Estimates, from a fitted model

Columns: ML-estimated band-gap energy [eV]; ML-estimated characteristic Debye temperature [K]; ML-estimated total thermal conductivity [W/m·K]; ML-estimated formation enthalpy [eV/at.]; ML-estimated volume per atom [Å³ per atom]
EuTbO3: 3.6, 384, 3.79, -3.7, 14.4
Cs0.05Tl0.95SbSeS: 1.4, 144, 0.65, -0.34, 28
Sr(ReO4)2: 4.1, 226, 1.96, -2.0, 16.3
Ho0.001MgCd0.999Ge2O6: 4.5, 463, 5.5, -2.1, 11.6
CsIn0.98Al0.02Te2: 2.0, 115, 0.61, -0.8, 42
Mg2CsBO3Cl2 (R32): 7.2, 272, 2.33, -2.7, 22
RbCu0.38Ge0.62Cl3: 2.3, 178, 0.58, -1.5, 28
CuP3Pt3S5: 1.2, 288, 3.86, -0.49, 17.5